Surrogate-model predictions

monoclinic HfO2 in P21/c, Li_Hf-Mg_Hf complex; ML-HSE06 (remark: shallow levels aren't counted); energy of the -1/-3 transition below the conduction band bottom 3.97 eV